Rough figures, taken from calculations and perturbed at random.

For the segregation energy per defect for a Σ27(115) grain boundary in Cu with S for its roomy atom, in a 2-fold cell, the approximate DFT-r2SCAN value is about -0.96 eV.
For the segregation energy per defect of a Σ5(210) grain boundary in copper with carbon atoms occupying interstices 1 and 2, approximate r²SCAN (VASP, on a learned potential's structure, coarse mesh) yields about -1.56 eV.
Turning to a Σ19(116) boundary in tungsten with chlorine replacing the host atom at the spacious site, the approximate HSE06 (Ansatz, on a learned potential's structure, mesh ang: 24) segregation energy per defect amounts to about -3.6 eV.
With the approximate r²SCAN (VASP, on a learned potential's structure, coarse mesh) functional, the segregation energy per defect for a Σ13(320) grain boundary in Rh with S in hole 1 and Si for its roomy atom and S for its tight atom works out to about -1.33 eV.
Approximate r²SCAN (Ansatz, on a learned potential's structure, mesh ang: 24) predicts the segregation energy per defect for the W Σ3(112) grain boundary with Si substituted at the loose site to be -0.40 eV.
For the segregation energy per defect of Co Σ9(114) GB (structure 2) + 2C_i (sites 1 and 3), approximate LDA (VASP) yields about -0.46 eV.
Our approximate LDA (VASP, on a learned potential's structure, mesh ang: 32) estimate of the segregation energy per defect for the Ru grain boundary on (10-11) with interstitial hole 2 occupied by S is -0.84 eV.
Within the approximate DFT-r2SCAN approximation, the segregation energy per defect for the S-doped Co Σ5(210) GB (interstitial site 1) takes the value -2.1 eV.
The predicted segregation energy per defect for a (10-11) grain boundary in Ru with O in hole 1 and O in hole 2, using approximate r²SCAN (VASP, on a learned potential's structure, cutoff ev: 450, mesh ang: 32, semicore: True), is about -2.03 eV.
At the approximate r²SCAN (Ansatz, on a learned potential's structure, mesh ang: 32) level, the segregation energy per defect for a Σ27(115) grain boundary in Cu with S for its tight atom is about -0.5 eV.
Within approximate HSE06 (VASP, on a learned potential's structure, coarse mesh), the segregation energy per defect for a Σ5(310) grain boundary in Mo with S for its roomy atom comes to -2.73 eV.
The approximate DFT-r2SCAN result for the segregation energy per defect of a Σ = 13 (510) tungsten grain boundary with Si inserted into interstice 3 is -0.5 eV.
The approximate r²SCAN (Ansatz, on a learned potential's structure, mesh ang: 32) data give the segregation energy per defect for a Σ19(331) boundary in rhodium with fluorine replacing the host atom at the spacious site as -2.6 eV.
